Approximate values: calculated results with some random noise added.

The value we adopt for the approximate HSE06 hybrid DFT binding energy Eb ((B(Si)–V(Si)) (q = -2) formed from B(Si) (q = -1) + V(Si) (q = -1), energy released on pairing) of B substituting for Si next to a vacancy on the Si sublattice (BSi–VSi) in zinc blende SiGe (F4̄3m, ordered alloy structure) (remark: B_Si–v_Si can rearrange into a lower defect; B_Si(-1) can rearrange into a lower defect) is -0.18 eV.
If you need the binding energy Eb ((Si(La)–Sr(La)) (q = +1) formed from Si(La) (q = +1) + Sr(La) (q = 0), energy released on pairing) for Si substituting for La next to Sr substituting for La (SiLa–SrLa) in A-type La₂O₃, approximate HSE06 hybrid DFT gives about -0.23 eV.
The predicted binding energy Eb ((Hᵢ–Hᵢ) (q = 0) formed from Hᵢ (q = -1) + Hᵢ (q = +1), energy released on pairing) for interstitial H next to interstitial H (Hᵢ–Hᵢ) in Si-I, using approximate HSE06 hybrid DFT, is 1.98 eV.
For the binding energy Eb ((V(O)–V(O)) (q = -1) formed from V(O) (q = -1) + V(O) (q = 0), energy released on pairing) for an oxygen divacancy (VO–VO) in α-Al₂O₃, the approximate r2SCAN meta-GGA value is about 1.2 eV.
If you need the binding energy Eb ((Pt(Si)–Siᵢ) (q = +1) formed from Pt(Si) (q = 0) + Siᵢ (q = +1), energy released on pairing) for a substitutional Pt atom next to a native Si interstitial (Pt(Si)–Siᵢ) in diamond cubic Si (Fd3̄m) (remark: Pt_Si–Si_i(+1) has rearranged away from the named sites), approximate r2SCAN meta-GGA gives 2.55 eV.
For the binding energy Eb ((Cl(O)–Cl(O)) (q = +1) formed from Cl(O) (q = 0) + Cl(O) (q = +1), energy released on pairing) for Cl substituting for O next to Cl substituting for O (ClO–ClO) in cubic Cu₂O (Pn3̄m), the approximate HSE06 hybrid DFT value is about 0.7 eV.
Evaluating the binding energy Eb ((Ge(Al)–Y(Al)) (q = -1) formed from Ge(Al) (q = -1) + Y(Al) (q = 0), energy released on pairing) for Ge on Al's site next to Y on Al's site in alpha-Al2O3 (R-3c) with approximate HSE06 hybrid DFT gives about -0.3 eV.
The value we adopt for the approximate HSE06 hybrid DFT binding energy Eb ((Al(Zr)–N(O)) (q = +4) formed from Al(Zr) (q = 0) + N(O) (q = +4), energy released on pairing) of Al substituting for Zr next to N substituting for O (AlZr–NO) in monoclinic ZrO₂ (P2₁/c) (remark: Al_Zr–N_O(+4) has rearranged away from the named sites) is about 3.0 eV.
Using approximate r2SCAN meta-GGA, we find that the binding energy Eb ((N(O)–Si(Ga)) (q = 0) formed from N(O) (q = -1) + Si(Ga) (q = +1), energy released on pairing) for N substituting for O next to Si substituting for Ga (NO–SiGa) in monoclinic Ga₂O₃ is 0.30 eV.
In the case of P substituting for Te next to P substituting for Te (PTe–PTe) in zinc blende CdTe (F4̄3m), the binding energy Eb (Fermi level at the conduction band minimum, energy released on pairing) from approximate HSE06 hybrid DFT is -0.53 eV.
For B substituting for Si next to C substituting for N (BSi–CN) in sinoite (Si₂N₂O) (remark: B_Si–C_N can rearrange into a lower defect), we find the approximate r2SCAN meta-GGA binding energy Eb ((B(Si)–C(N)) (q = -1) formed from B(Si) (q = -1) + C(N) (q = 0), energy released on pairing) to be about 0.06 eV.
